Estimates, from a fitted model

Columns: ML-estimated bandgap [electronvolts]; ML-estimated polycrystalline bulk modulus [GPa]; ML-estimated Hill shear modulus [GPa]
SnGe6S8 1.68, 28.7, 16.6
K2CdGe2Se6 2.19, 19.5, 10.7
Fe4KPSe7 0.92, 28.4, 13.7
cesium magnesium palladium selenide Cs2MgPd3Se8 1.13, 24.3, 11.4
YCd3P3 1.08, 64, 35.3
Cu6PO5Br 2.49, 84, 23.2
Y0.97Lu0.03CoO3 1.40, 199, 101
YS2 (yttrium disulfide) 2.16, 84, 42.2
potassium lanthanum oxide KLa3O5 5.04, 80, 40.9
zinc cadmium sulfide Zn0.95Cd0.05S 3.52, 76, 31.5
LuAg0.99Na0.01O2 3.75, 126, 37.4
Mo2Ni3Al3Cs3F30 3.68, 26.3, 19.0
K1.94Rb0.06PtBr4 (P4/mmm) 1.87, 12.9, 7.1
lead yttrium scandium selenide Pb2YScSe5 0.90, 51, 27.3
lithium niobium tantalum oxide LiNb0.2Ta0.8O3 4.17, 132, 78
AgCd2La0.95Ga0.05Te4 1.02, 38.2, 16.8